1. Fr2Ta3SiCl5O8 (space group Pmma): ML-DFT (r2SCAN) hole mass 4.7 m0